Machine-learning estimates, not calculations

Compound & Case & Method & Binding energy of the complex for p-type limit, E_F = E_v (positive means attraction) [eV] \\
\hline
ZnTe & Al-Mg pair (Al_Zn–Mg_Zn) & ML-predicted HSE & 0.07 \\